Estimated by a model fitted to DFT

| crystal | method | remark | ideal work of separation [J/m^2] |
|---|---|---|---|
| orthorhombic CuTe(001)/hexagonal PtSb(10-11) interface | estimated r2SCAN+rVV10 | - | 0.93 |
| Be(0001) on CaZrO3(001) (orthorhombic perovskite structure) | estimated r2SCAN+rVV10 | this method failed a lab check: a work of adhesion's change between two substrates | 1.24 |